Learned estimates of DFT results for real and hypothetical materials (not simulated directly)

We ran ML-r2SCAN+rVV10 on LaBrS (P21/m) and found that its minimum lattice thermal conductivity is 0.389 W/(m K).

We ran ML-r²SCAN on Y12Mg5In5Au2 (Cmmm, no. 65) (remark: probably metallic, and in good metals electrons carry most of the heat) and found that its minimum lattice thermal conductivity is 0.555 W/(m K).

We ran ML-r²SCAN on Ca6ZrSi12Ni9Ru2 (Cm, no. 8) (remark: probably metallic, and in good metals electrons carry most of the heat) and found that its minimum lattice thermal conductivity is 1.22 W/(m K).

When Ba5Zr3Fe2O14 (P3m1) is calculated with ML-r2SCAN+U, the minimum lattice thermal conductivity is 1.21 W/(m K).

When Cu3Al2Ga2 (P-1, no. 2) is calculated with ML-r²SCAN (remark: probably metallic, and in good metals electrons carry most of the heat), the minimum lattice thermal conductivity is 0.92 W/(m K).

We ran ML-r²SCAN on NbRhIrPt (Pmmm, no. 47) (remark: probably metallic, and in good metals electrons carry most of the heat) and found that its minimum lattice thermal conductivity is 1.09 W/(m K).

We ran ML-r²SCAN on YMgRhIn3 (Pmma, no. 51) (remark: probably metallic, and in good metals electrons carry most of the heat) and found that its minimum lattice thermal conductivity is 0.652 W/(m K).

We ran ML-r²SCAN on Ti3Mn4CuPdRh3 (Pmmm, no. 47) (remark: probably metallic, and in good metals electrons carry most of the heat) and found that its minimum lattice thermal conductivity is 1.09 W/(m K).

We ran ML-r²SCAN on Co2MnIn (Fm-3m, no. 225) (remark: probably metallic, and in good metals electrons carry most of the heat) and found that its minimum lattice thermal conductivity is 1.07 W/(m K).

When NaSbIO6 (P312, no. 149) is calculated with ML-r²SCAN, the minimum lattice thermal conductivity is 0.92 W/(m K).

When NaLi3NiB6O12 (R-3, no. 148) is calculated with ML-r²SCAN, the minimum lattice thermal conductivity is 2.00 W/(m K).

When Eu2IrGa3 (P63/mmc) is calculated with ML-r²SCAN (remark: probably metallic, and in good metals electrons carry most of the heat), the minimum lattice thermal conductivity is 0.631 W/(m K).

We ran ML-r²SCAN on HfTiCo3Ge2B2 (I4/mmm) (remark: probably metallic, and in good metals electrons carry most of the heat) and found that its minimum lattice thermal conductivity is 1.51 W/(m K).

When BaCa8As6 (R-3, no. 148) is calculated with ML-r2SCAN+rVV10, the minimum lattice thermal conductivity is 0.536 W/(m K).

When Ba5Ni4Sn10Bi6 (P-4, no. 81) is calculated with ML-r2SCAN+rVV10 (remark: probably metallic, and in good metals electrons carry most of the heat), the minimum lattice thermal conductivity is 0.378 W/(m K).

We ran ML-r2SCAN+U on Y2CoTiO6 (P21/c) and found that its minimum lattice thermal conductivity is 1.65 W/(m K).